ML-r2SCAN+rVV10 with HSE06 band edges predicts that a PdBi2 contact to monolayer BiOI (remark: this method failed a lab check) has an E_c − E_F at the interface of -0.5 eV. ML-DFT (r2SCAN) predicts that the (211) surface of La2Al (I4/mcm) has a workfunction of 3.1 eV.